Machine-learning estimates, not calculations

ML-HSE06 hybrid DFT gives a N–Na defect pair (N$_\text{O}$–Na$_\text{Hf}$) in monoclinic HfO$_2$ (P2$_1$/c, no. 14) (remark: shallow levels aren't counted) a trap level E$_t$ − E$_v$ (+1/+2) of 1.52 eV.